{"formula": "hexagonal Rb4Ti4SiSnN6", "sg": "No. 194", "xc": "ML-r2SCAN", "intrinsic resistivity at 300 K [μΩ cm]": 35.0}
{"formula": "film of Cu(111) on AlF3(10−10)", "xc": "ML-r2SCAN+rVV10", "remark": "this method failed a lab check", "work of interfacial separation per unit area [J m-2]": 0.23}
{"formula": "monoclinic NaPb5ScO12", "sg": "No. 11", "xc": "ML-r2SCAN+rVV10", "conduction-band effective mass [m_0]": 0.30}
{"formula": "Sn(100)/ML α-In2Se3 (tetrahedral In down)", "xc": "ML-r2SCAN+rVV10 with HSE06 band edges", "remark": "this method failed a lab check", "n-SBH [eV]": 0.28}
{"formula": "Zr79Co21 glass (mass density 1.748 g cm⁻³)", "xc": "ML-r2SCAN+rVV10", "remark": "a learned potential made the glass", "elastic modulus [GPa]": 66}
{"formula": "trigonal Zr5ReSb3Rh", "sg": "No. 164", "xc": "ML-HSE06", "estimated band gap Eg [eV]": 0.00}
{"formula": "HfBi2H", "sg": "R3m", "xc": "ML-r2SCAN", "estimated band gap Eg [eV]": 0.00}
{"formula": "trigonal BaCrOsO6", "sg": "No. 149", "xc": "ML-r2SCAN+U", "effective mass of a hole (m*h) [m_0]": 3.4}